Estimated by a model fitted to DFT

ML-r2SCAN+rVV10 predicts that I-42d ZnSnP2(100) on Pm-3m RbGeI3(100) has a work of separation of 0.63 J/m^2.
ML-r2SCAN+rVV10 gives the TiW(111) [bcc (111)]/Ti5Al2C3(0001) interface a work of separation of 4.28 J/m^2.